Estimates from a network trained on simulations for real and hypothetical materials.

S3 Sr4 Te1 in No. 47 by ML-r2SCAN+rVV10 shifted to the HSE06 gap -> Δn(589 nm) 0.0075
C13H15Tc3O2 in No. 11 by ML-r2SCAN+rVV10 shifted to the HSE06 gap -> Δn(589 nm) 0.219
Mg2Li3O8 in P-1 by ML-r2SCAN+U shifted to the HSE06 gap -> Δn(589 nm) 0.248
As1 O32 Zr15 in No. 1 by ML-r2SCAN+U shifted to the HSE06 gap -> Δn(589 nm) 0.064
C6H8F5NSe in No. 2 by ML-r2SCAN+rVV10 shifted to the HSE06 gap -> Δn(589 nm) 0.26
Rb5AlAs2H2SeO8 in Cm by ML-r2SCAN+rVV10 shifted to the HSE06 gap -> Δn(589 nm) 0.067
Bi1 Ce1 Na2 Te4 in No. 10 by ML-r2SCAN+rVV10 shifted to the HSE06 gap -> Δn(589 nm) 0.31
Al1 Fe1 O7 Zn4 in No. 10 by ML-r2SCAN+U shifted to the HSE06 gap -> Δn(589 nm) 0.054
SrNi(SO4)2 in C2/m by ML-r2SCAN shifted to the HSE06 gap -> Δn(589 nm) 0.0247
Ga2 Mg2 O5 in No. 10 by ML-r2SCAN shifted to the HSE06 gap -> Δn(589 nm) 0.031
K2Co2PdO6 in C2/m by ML-r2SCAN+U shifted to the HSE06 gap -> Δn(589 nm) 0.40
Hf1 Sr2 Te4 in No. 55 by ML-r2SCAN+rVV10 shifted to the HSE06 gap -> Δn(589 nm) 0.44
Br6 Cs1 In1 Mg1 in No. 149 by ML-r2SCAN+rVV10 shifted to the HSE06 gap -> Δn(589 nm) 0.0147
B1 F12 In1 Ir2 in No. 62 by ML-r2SCAN shifted to the HSE06 gap -> Δn(589 nm) 0.035
B4 Ca3 H12 S3 in No. 36 by ML-r2SCAN shifted to the HSE06 gap -> Δn(589 nm) 0.034
LiNiV(PO4)2(OH)2 in P1 by ML-r2SCAN+U shifted to the HSE06 gap -> Δn(589 nm) 0.133
Cd1 F6 H16 N4 in No. 128 by ML-r2SCAN+rVV10 shifted to the HSE06 gap -> Δn(589 nm) 0.0067
BaSb2S4 in P21/c by ML-r2SCAN+rVV10 shifted to the HSE06 gap -> Δn(589 nm) 0.41
Bi2 Ca2 S2 Te3 in No. 2 by ML-r2SCAN shifted to the HSE06 gap -> Δn(589 nm) 1.12
O6 Se1 Sr1 W1 in No. 2 by ML-r2SCAN shifted to the HSE06 gap -> Δn(589 nm) 0.133
Mg7 Mn1 Se26 Y12 in No. 11 by ML-r2SCAN+rVV10 shifted to the HSE06 gap -> Δn(589 nm) 0.046
K2 S3 Sn1 in No. 12 by ML-r2SCAN+rVV10 shifted to the HSE06 gap -> Δn(589 nm) 0.108
Ca3 O18 Sc2 Se6 in No. 167 by ML-r2SCAN shifted to the HSE06 gap -> Δn(589 nm) 0.123
LaGa8Sb7Br42Cl6 in C2 by ML-r2SCAN+rVV10 shifted to the HSE06 gap -> Δn(589 nm) 0.053